Machine-learning estimates, not calculations

- β-Si3N4, one O atom in an interstitial position directly beside one Zr atom in place of a host Si atom: surrogate HSE06 (remark: shallow levels aren't counted) transition level above valence band (0/-2) 2.33 eV
- zinc-blende GaAs, F_As-V_Ga pair: surrogate HSE06 binding energy (positive if they attract) (between neutral defects) 3.29 eV
- YOF [R-3m], Fe on the Y site paired with a Y vacancy [-2], rhombohedral: ML-r2SCAN long-range migration barrier 3.08 eV
- C [Fd-3m], S in interstitial configuration in the -2 charge state, diamond-cubic: ML-estimated r2SCAN hopping barrier for long-range diffusion 3.44 eV
- wurtzite GaN, Y substituting for Ga next to a vacancy on the Ga site: ML-predicted HSE06 (remark: shallow levels aren't counted) E_C − ε(-1/-2) 1.4 eV
- bixbyite Sc2O3, Mn substituting for Sc beside Cd at a Sc site: estimated HSE06 binding energy associated with Cd_Sc(-1) + Mn_Sc(0) → Cd_Sc–Mn_Sc(-1) 0.2 eV
- zinc-blende ZnS [F-43m], B substituting for Zn next to a single Na atom replacing Zn: ML-HSE06 charge-neutral pair binding energy 4.02 eV
- silicon, 1NN complex of the Cu interstitial with a single Ni interstitial: estimated HSE06 binding energy (positive if they attract) (Cu_i(0) + Ni_i(0) → Cu_i–Ni_i(0)) 0.18 eV
- corundum (Al2O3), nearest-neighbor pair of a Li_Al substitution and a Fe_Al substitution: ML-estimated HSE06 binding energy of the pair in charge state +3 -0.13 eV
- ZrSiO4 [I41/amd], interstitial Cu diffusion, zircon-type, charge 0: ML-HSE06 migration energy 0.16 eV
- bixbyite In2O3, one O atom in an interstitial position immediately neighbouring Be substituting for In: ML-HSE06 binding energy (positive if they attract) (Be_In(0) + O_i(+1) → Be_In–O_i(+1)) 1.77 eV
- zinc-blende GaP [F-43m], Fe-on-Ga substitution adjacent to one O atom in place of a host P atom: ML-estimated HSE06 binding energy at E_F = the valence band's top 0.4 eV
- SiC, diffusing O interstitials carrying total charge +2, 4H: ML-estimated HSE06 migration energy 3.14 eV
- zinc-blende InP [F-43m], H_i defect in the first coordination shell of an extra Cl atom between lattice sites: ML-predicted HSE06 (remark: shallow levels aren't counted) E_C − ε(+2/0) 0.95 eV
- SiGe, ordered as zinc blende (the real alloy is random), first-neighbour pair formed by a single I atom replacing Ge and a single P atom replacing Ge: surrogate HSE06 energy gain upon I_Ge(+3) + P_Ge(+1) → I_Ge–P_Ge(+4) -0.85 eV
- zinc-blende ZnSe, O-on-Se substitution in the first coordination shell of an extra H atom between lattice sites: ML-HSE06 neutral binding energy 0.82 eV